Estimates for ideal, clean interfaces

| Crystal | Functional | Work of separation [J/m²] |
|---|---|---|
| P63/mcm Mn5Ge3(10-10) on P6/mmm ZrB2(10-11) | estimated r2SCAN+rVV10 | 2.79 |
| Ir2P(100) on a Zr3Te(110) substrate | estimated r2SCAN+rVV10 | 6.25 |